Estimates only: a machine-learned model predicted what each named method would give, and no value below is a calculation or measurement. Some random noise has been added.

As for a film of In(101) on Co2Si-type Ni2Si(210) with 2.4e14 atoms/cm² of P at the interface (remark: not checked against measurements), the interfacial work of separation with ML-estimated r2SCAN comes out at 1.4 J/m2.
For substitutional Sb on the Ge site at the junction of ScSi (CrB type) and Ge(110) (remark: an idealized interface), we find the ML-estimated r2SCAN segregation energy per dopant atom to be -0.7 eV.
With ML-estimated r2SCAN, the work of separation for Bi(0001) bonded to OsB2(110) (ruthenium diboride structure) with 5.2 atoms of F per square nanometre in between (remark: not checked against measurements) is 0.35 J/m2.
System: an extra Ag atom between lattice sites where Zr3Si2 (U3Si2 type) meets Ge(110) (remark: an idealized interface); functional: ML-estimated r2SCAN; dopant segregation energy: -1.25 eV.
For the best-site segregation energy (interface minus semiconductor interior) of an extra S atom between lattice sites at the boundary between Ge(110) and a film of Be (remark: an idealized interface), ML-estimated r2SCAN yields about -1.6 eV.
In the case of a complex of interstitial H and substitutional Mg on the Si site at nearest-neighbour separation in SiGe, ordered as zinc blende (the real alloy is random), the pair binding energy (neutral charge states, negative if unbound) from ML-estimated HSE06 is 2.1 eV.
Within ML-estimated r2SCAN, the segregation energy per dopant atom for F at an interstitial site at the SiGe(110) face beneath a layer of Cd (remark: an idealized interface) comes to -1.2 eV.
[ML-estimated r2SCAN] The segregation energy (negative when the best interface site is more stable than a site inside the semiconductor) for an interface between K (bcc) and Si(001) containing Sn substituting for Si (remark: an idealized interface) is -0.6 eV.
Modelling In(101) deposited over F at a coverage of 0.27 ML on orthorhombic perovskite-type YAlO3(100) (remark: not checked against measurements) with ML-estimated r2SCAN, one finds that the work of separation (relaxed separated slabs minus the joined interface, per unit area, with the impurity on its preferred side) is about 1.3 J/m2.
The table lists the ML-estimated r2SCAN dopant segregation energy (best interface site relative to the semiconductor interior, negative if the interface is preferred) for Sb substituting for Si located at the Si(111)/TiC boundary (remark: an idealized interface) as -1.2 eV.
This section concerns the Ru(0001)/B-ended aluminium diboride-type VB2(0001) stack with S impurities at 9.3e14 cm⁻² between the layers (remark: not checked against measurements), whose work of adhesion (energy per area to part the interface into relaxed surfaces, leaving the impurity where the energy is lower) in ML-estimated r2SCAN is 0.2 J/m².
For a system consisting of the Ag(001)/TiN(110) (rock salt structure) interface with 0.78 ML of N (remark: this method has passed no lab check, and failed one on pairs that react), the ML-estimated r2SCAN+rVV10 work of adhesion (energy per area to part the interface into relaxed surfaces, leaving the impurity where the energy is lower) is about 1.5 J/m2.
The value we adopt for the ML-estimated r2SCAN work of separation of Ba(110)/bixbyite-type Sc2O3(110) with Cl at a coverage of 1.12 ML between film and substrate (remark: not checked against measurements) is 0.8 J/m2.
The relaxed work of adhesion that ML-estimated r2SCAN+rVV10 assigns to CoSi2(111) (fluorite structure) covered first with F at a coverage of 1.43 ML and then with Bi(0001) (remark: this method has passed no lab check, and failed one on pairs that react) is 0.39 J/m².
For Cu at a site normally held by Ge next to a single B interstitial in germanium, the neutral-pair binding energy at the ML-estimated HSE06 level of theory is about 2.9 eV.
Modelling Zr-ended aluminium diboride-type ZrB2(0001) covered first with a sheet density of 6.6e14 H atoms per cm² and then with Pd(111) (remark: not checked against measurements) with ML-estimated r2SCAN, one finds that the relaxed separation work (lower of the values for leaving the impurity on the film or on the substrate) is about 3.4 J/m2.
